# Values estimated by a neural network (not first-principles results)

ML-r2SCAN run on tetragonal HfMnRh4Zn2 in P4/mmm, No. 123 finished: daylight through a 10 nm film = 23 %
ML-r2SCAN run on monoclinic CuV2SiP4 in P21, No. 4 finished: daylight through a 10 nm film = 23 %